Estimates for ideal, clean interfaces

P2/c MgWO4(010) on Pnma SrCaGe(100) by surrogate r2SCAN+rVV10 → interface separation energy 0.89 J m⁻²
Sr3Sn2O7(100) with a LaMg(100) overlayer by surrogate r2SCAN+rVV10 (remark: this method failed a lab check: work of separation) → interface separation energy 1.68 J m⁻²
P63/mmc Be(10-11) on Fm-3m TbTe(100) by surrogate r2SCAN+rVV10 → interface separation energy 1.33 J m⁻²
I-42d CdSnP2(101) on Pbam Ca2SnO4(010) by surrogate r2SCAN+rVV10 → interface separation energy 1.19 J m⁻²
TiS2(0001) with a FeRh(100) overlayer by surrogate r2SCAN+rVV10 (remark: this method failed a lab check: work of separation) → interface separation energy 2.68 J m⁻²
Pm-3m BaSnO3(100) on R-3m KYS2(0001) by surrogate r2SCAN+rVV10 → interface separation energy 0.73 J m⁻²
BiGaO3(001) with a ZrTe(10-11) overlayer by surrogate r2SCAN+rVV10 (remark: this method failed a lab check: work of separation) → interface separation energy 2.17 J m⁻²
BaAg2(011) with a CuSe2(101) overlayer by surrogate r2SCAN+rVV10 → interface separation energy 1.53 J m⁻²
CaSO4(010) with a Pd(100) overlayer by surrogate r2SCAN+rVV10 (remark: this method failed a lab check: work of separation) → interface separation energy 0.46 J m⁻²
Pm-3m YZn(110) on Cmc21 Sr2Nb2O7(010) by surrogate r2SCAN+rVV10 (remark: this method failed a lab check: work of separation) → interface separation energy 1.68 J m⁻²
Ni(111)–fluorite-structured PbF2(111) interface by surrogate r2SCAN+rVV10 (remark: this method failed a lab check: a work of adhesion's change between two substrates) → work of interfacial separation per unit area 0.84 J m⁻²
VB(010) with an YNi2(110) overlayer by surrogate r2SCAN+rVV10 → interface separation energy 4.5 J m⁻²